Surrogate-model predictions

{"formula": "I4/mmm In(001) on Cmcm Hf3AlN(001)", "xc": "ML-predicted r2SCAN+rVV10", "ideal work of separation [J/m²]": 2.19}
{"formula": "P63/mmc K3Bi(0001) on R-3m B6P(01-12)", "xc": "ML-predicted r2SCAN+rVV10", "ideal work of separation [J/m²]": 0.6}
{"formula": "Im-3m Mo(100) on C2/m TiO(20-1)", "xc": "ML-predicted r2SCAN+rVV10", "ideal work of separation [J/m²]": 3.02}
{"formula": "Pm-3m Cu3Au(110) on R32 Ni3S2(10-11)", "xc": "ML-predicted r2SCAN+rVV10", "ideal work of separation [J/m²]": 1.93}
{"formula": "LaZn5(10-10) grown on RbSmS2(0001)", "xc": "ML-predicted r2SCAN+rVV10", "remark": "this method failed a lab check: work of separation", "ideal work of separation [J/m²]": 0.37}
{"formula": "Ba(110) on Mo2N(001) (anti-anatase structure)", "xc": "ML-predicted r2SCAN+rVV10", "remark": "this method has passed no lab check, and failed one on pairs that react", "ideal work of separation [J/m²]": 1.63}
{"formula": "YSb(100) grown on V3Sn(100)", "xc": "ML-predicted r2SCAN+rVV10", "ideal work of separation [J/m²]": 1.65}
{"formula": "NdTe(100) grown on BeO(10-10)", "xc": "ML-predicted r2SCAN+rVV10", "remark": "this method failed a lab check: work of separation", "ideal work of separation [J/m²]": 0.86}
{"formula": "P21/m HfTe3(001) on I-42d CuAlS2(101)", "xc": "ML-predicted r2SCAN+rVV10", "remark": "this method failed a lab check: work of separation", "ideal work of separation [J/m²]": 0.33}
{"formula": "V5Si3(101) grown on PbBr2(001)", "xc": "ML-predicted r2SCAN+rVV10", "remark": "this method failed a lab check: work of separation", "ideal work of separation [J/m²]": 1.25}
{"formula": "SrTe(100) grown on KF(100)", "xc": "ML-predicted r2SCAN+rVV10", "ideal work of separation [J/m²]": 0.33}
{"formula": "Mo3Ge(110) grown on Cr2AlC(10-10)", "xc": "ML-predicted r2SCAN+rVV10", "ideal work of separation [J/m²]": 3.45}